Estimates for ideal, clean interfaces

We ran ML-r2SCAN+rVV10 on R3m NiS(11-20) on C2/c SrGeO3(11-1) (remark: this method failed a lab check: work of separation) and found that its interface separation energy is 0.5 J/m^2.